{"compound": "amorphous SiO2/HfO2 with an oxide layer of 50% Pb and 50% Zr", "method": "ML-r2SCAN", "remark": "a learned potential made the glass; this method failed a lab check; the HfO2 is largely crystalline", "gate threshold voltage shift [V]": -0.528}
{"compound": "amorphous SiO2/HfO2 interface with 10.9×10¹⁴ cations per cm² (50% Be, 50% Sr) added as an oxide layer", "method": "ML-r2SCAN", "remark": "a learned potential made the glass; this method failed a lab check; the HfO2 is largely crystalline", "gate threshold voltage shift [V]": -0.661}
{"compound": "amorphous SiO2/HfO2 with an oxide layer of 50% Nd and 50% La", "method": "ML-r2SCAN", "remark": "a learned potential made the glass; this method failed a lab check; the HfO2 is largely crystalline", "gate threshold voltage shift [V]": -0.621}
{"compound": "stack with a mixed oxide of barium (75%) and thulium (25%) between amorphous SiO2 and amorphous HfO2", "method": "ML-r2SCAN", "remark": "a learned potential made the glass; this method failed a lab check; the HfO2 is largely crystalline", "gate threshold voltage shift [V]": -1.136}